Surrogate-model predictions

According to ML-estimated HSE06, a complex of F substituting for P and O substituting for P (F_P–O_P) in InP has a pair binding energy (positive if bound) for Fermi energy at mid-gap of 0.15 eV. At the ML-HSE06 level, a complex of Na substituting for B and Y substituting for B (Na_B–Y_B) in BN (F-43m, #216) shows a pair binding energy (positive if bound) for (Na_B–Y_B)^+ formed from Na_B^+ + Y_B^0 of 1.68 eV. At the ML-estimated HSE06 level, a complex of Re substituting for In and interstitial O (Re_In–O_i) in InGaZnO4 (P2/m, #10) (modeled as an ordered alloy) shows a pair binding energy (positive if bound) for (Re_In–O_i)^2+ formed from Re_In^2+ + O_i^0 of 1.06 eV. At the surrogate HSE06 level, a complex of As substituting for O and W substituting for Al (As_O–W_Al) in alpha-Al2O3 (R-3c, #167) (remark: shallow levels aren't counted) shows a (0/-) thermodynamic transition level below the conduction band edge of 2.27 eV.